ML-r2SCAN+rVV10 predicts that non-crystalline 40.9Ga2O3-33In2O3-26.1ZnO (mol%) (remark: a learned potential made the glass) has a formation energy of -1.86 eV/atom. ML-r2SCAN gives amorphous Ti50Cu50 (remark: a learned potential made the glass) a formation energy of 0.02 eV/atom. ML-r2SCAN+rVV10 gives amorphous Si57H38C5 at 1.875 g/cm³ (remark: a learned potential made the glass) a formation energy of 0.17 eV/atom. ML-r2SCAN+rVV10 gives amorphous Al35Si29Sn20Y16 oxynitride with 50% N (remark: a learned potential made the glass) a formation energy of -2.01 eV/atom. ML-r2SCAN+rVV10 gives non-crystalline 26.1B2O3-35.3CaO-34SiO2-4.6Al2O3 (mol%) (remark: a learned potential made the glass) a formation energy of -2.95 eV/atom. ML-r2SCAN+rVV10 gives amorphous In42Sn40Zn18 oxide (remark: a learned potential made the glass) a formation energy of -1.74 eV/atom. ML-r2SCAN gives a-Cu35Zr42Au13Si10 (remark: a learned potential made the glass) a formation energy of -0.29 eV/atom. ML-r2SCAN+rVV10 predicts that amorphous Si50Al45Ge5 oxide (remark: a learned potential made the glass) has a formation energy of -2.96 eV/atom. ML-r2SCAN+rVV10 gives non-crystalline 76.1SnO2-13.6Sc2O3-10.2WO3 (mol%) (remark: a learned potential made the glass) a formation energy of -2.23 eV/atom. ML-r2SCAN+rVV10 gives non-crystalline 91WO3-9TeO2 (mol%) (remark: a learned potential made the glass) a formation energy of -2.14 eV/atom. ML-r2SCAN+rVV10 gives non-crystalline 28In2O3-23.5Ga2O3-37.9SiO2-10.6ZnO (mol%) (remark: a learned potential made the glass) a formation energy of -2.16 eV/atom. ML-r2SCAN+rVV10 gives non-crystalline 86.5SnO2-9.4HfO2-4.2Al2O3 (mol%) (remark: a learned potential made the glass) a formation energy of -2.01 eV/atom. ML-r2SCAN+rVV10 gives amorphous Sn41Te34Zn14Ti11 oxide (remark: a learned potential made the glass) a formation energy of -1.73 eV/atom. ML-r2SCAN+rVV10 predicts that non-crystalline Si0.77Zr0.14P0.09O0.818N0.818 (remark: a learned potential made the glass) has a formation energy of -1.98 eV/atom. ML-r2SCAN predicts that amorphous Co52Fe23Pd25 (remark: a learned potential made the glass) has a formation energy of 0.10 eV/atom. ML-r2SCAN predicts that non-crystalline B69Ti21Ni10 (remark: a learned potential made the glass) has a formation energy of -0.38 eV/atom. ML-r2SCAN+rVV10 predicts that amorphous Ca69Ir31 oxide (remark: a learned potential made the glass) has a formation energy of -2.44 eV/atom. ML-r2SCAN+rVV10 gives a-In13Ge21Ga59La7 (remark: a learned potential made the glass) a formation energy of -0.01 eV/atom. ML-r2SCAN+rVV10 predicts that amorphous Si66Bi34 oxide (remark: a learned potential made the glass) has a formation energy of -2.48 eV/atom. ML-r2SCAN+rVV10 predicts that non-crystalline Zr0.44Al0.29Y0.27O1.147N0.382 (remark: a learned potential made the glass) has a formation energy of -3.06 eV/atom. ML-r2SCAN+rVV10 gives non-crystalline 75ZrO2-18GeO2-7ZnO (mol%) (remark: a learned potential made the glass) a formation energy of -3.22 eV/atom. ML-r2SCAN+rVV10 predicts that amorphous Al68Hf32 oxynitride with 45% N (remark: a learned potential made the glass) has a formation energy of -2.47 eV/atom. ML-r2SCAN+rVV10 predicts that non-crystalline 83B2O3-17P2O5 (mol%) (remark: a learned potential made the glass) has a formation energy of -2.48 eV/atom. ML-r2SCAN+rVV10 gives non-crystalline 46.1SnO2-21.2In2O3-29.1HfO2-3.6ZnO (mol%) (remark: a learned potential made the glass) a formation energy of -2.25 eV/atom.